Q: What does ML-r2SCAN+rVV10 give for LaY3Se6 (space group P21/m)?
A: The gravimetric heat capacity at constant volume (298 K) is 0.27 J g⁻¹ K⁻¹.

Task: estimate the ML-r2SCAN+U result for LiTi4Ag7O12 (space group P1).
Answer: gravimetric heat capacity at constant volume (298 K) 0.43 J g⁻¹ K⁻¹

Q: What does ML-r2SCAN give for Ca2ZnS3 (space group Imm2)?
A: The gravimetric heat capacity at constant volume (298 K) is 0.58 J g⁻¹ K⁻¹.

Q: What does ML-r2SCAN+rVV10 give for Cu2CdSnTe3S (space group Cm)?
A: The gravimetric heat capacity at constant volume (298 K) is 0.25 J g⁻¹ K⁻¹.